At the ML-r2SCAN+rVV10 with HSE06 band edges level, Fm-3m NaCl(100) on Cmc21 K2S3(010) shows an E_v(NaCl) - E_v(K2S3) of -3.07 eV.
According to ML-r2SCAN+rVV10 with HSE06 band edges, F-43m CdTe(110) on F-43m AlSb(110) has an E_v(CdTe) - E_v(AlSb) of -0.56 eV.
At the ML-r2SCAN+rVV10 with HSE06 band edges level, rhombohedral InF3 (01-12) on monoclinic Bi2Se3O10 (100), fit 3 shows an E_v(InF3) - E_v(Bi2Se3O10) of -2.22 eV.
At the ML-r2SCAN+rVV10 with HSE06 band edges level, orthorhombic KNbO3 (100) on cubic BaSnO3 (110), fit 2 shows an E_v(KNbO3) - E_v(BaSnO3) of 0.16 eV.
According to ML-r2SCAN+rVV10 with HSE06 band edges, Cmc21 Bi2SiO5(110) on I-42d AgGaSe2(101) has an E_v(Bi2SiO5) - E_v(AgGaSe2) of -1.78 eV.
At the ML-r2SCAN+rVV10 with HSE06 band edges level, orthorhombic Ca3SiO (110) on cubic Si (110) shows an E_v(Ca3SiO) - E_v(Si) of 0.70 eV.
According to ML-r2SCAN+rVV10 with HSE06 band edges, orthorhombic BaSi2O5 (100) on cubic Ge (111) has an E_v(BaSi2O5) - E_v(Ge) of -1.99 eV.
According to ML-r2SCAN+rVV10 with HSE06 band edges, Fd-3m ZnAl2S4(100) on P63/mmc BN(0001) has an E_v(ZnAl2S4) - E_v(BN) of -1.00 eV.
According to ML-r2SCAN+rVV10 with HSE06 band edges, Fm-3m K2O(111) on F-43m BP(111)B has an E_v(K2O) - E_v(BP) of -0.58 eV.
According to ML-r2SCAN+rVV10 with HSE06 band edges, tetragonal ZrO2 (001) on cubic Dy2O3 (110) (remark: 4f levels left out) has an E_v(ZrO2) - E_v(Dy2O3) of -0.47 eV.
At the ML-r2SCAN+rVV10 with HSE06 band edges level, hexagonal CuI (11-20) on hexagonal CdSe (10-10) shows an E_v(CuI) - E_v(CdSe) of 0.69 eV.
At the ML-r2SCAN+rVV10 with HSE06 band edges level, cubic KMgF3 (100) on cubic ZnSe (110) shows an E_v(KMgF3) - E_v(ZnSe) of -3.69 eV.
According to ML-r2SCAN+rVV10 with HSE06 band edges, cubic RuTe2 (110) on rhombohedral MgTiO3 (01-12), fit 2 has an E_v(RuTe2) - E_v(MgTiO3) of 2.61 eV.
According to ML-r2SCAN+rVV10 with HSE06 band edges, cubic K2SnCl6 (110) on tetragonal SrS2 (100) has an E_v(K2SnCl6) - E_v(SrS2) of -3.40 eV.
At the ML-r2SCAN+rVV10 with HSE06 band edges level, rhombohedral MgAl2Se4 (0001) on rhombohedral SbI3 (10-11) shows an E_v(MgAl2Se4) - E_v(SbI3) of 0.88 eV.
At the ML-r2SCAN+rVV10 with HSE06 band edges level, R3m RbIO3(11-20) on Cmc21 Sr2Nb2O7(010) shows an E_v(RbIO3) - E_v(Sr2Nb2O7) of 0.56 eV.
At the ML-r2SCAN+rVV10 with HSE06 band edges level, R-3m RbTmO2(0001) on P-3m1 Pr2O2Se(0001) (remark: 4f levels left out) shows an E_v(RbTmO2) - E_v(Pr2O2Se) of 2.13 eV.
According to ML-r2SCAN+rVV10 with HSE06 band edges, rhombohedral Ba3V2O8 (0001) on cubic CsPbF3 (100) has an E_v(Ba3V2O8) - E_v(CsPbF3) of -2.00 eV.
At the ML-r2SCAN+rVV10 with HSE06 band edges level, cubic NaCl (100) on trigonal Ba3MgNb2O9 (01-11) shows an E_v(NaCl) - E_v(Ba3MgNb2O9) of -0.08 eV.
According to ML-r2SCAN+rVV10 with HSE06 band edges, tetragonal ZnP2 (001) on tetragonal CdZnTe2 (100) [zincblende (110)] has an E_v(ZnP2) - E_v(CdZnTe2) of -0.21 eV.
At the ML-r2SCAN+rVV10 with HSE06 band edges level, tetragonal SnO (001) on orthorhombic Ag2SiO3 (010) shows an E_v(SnO) - E_v(Ag2SiO3) of 1.24 eV.
According to ML-r2SCAN+rVV10 with HSE06 band edges, tetragonal CuAlSe2 (101) on cubic RbI (100) has an E_v(CuAlSe2) - E_v(RbI) of 1.11 eV.
According to ML-r2SCAN+rVV10 with HSE06 band edges, Fm-3m SrO(100) on F-43m AlSb(100), fit 2 has an E_v(SrO) - E_v(AlSb) of -3.14 eV.
According to ML-r2SCAN+rVV10 with HSE06 band edges, TiO2 (100) (P4_2/mnm) on orthorhombic Bi2S3 (100) has an E_v(TiO2) - E_v(Bi2S3) of -1.76 eV.